crystal & symmetry & functional & crystal binding energy relative to isolated atoms [eV atom⁻¹] \\
\hline
YCuCdSe$_3$ & P2$_1$/m & ML-r²SCAN & 3.9 \\
Tl3SnZrTe4I & P3 & ML-r2SCAN+rVV10 & 3.4 \\
HfGaCaBa & F$\bar{4}$3m & ML-r²SCAN & 3.3 \\
ordered Cs$_{0.25}$Rb$_{0.75}$H & I4/mmm & ML-r2SCAN+rVV10 & 1.9 \\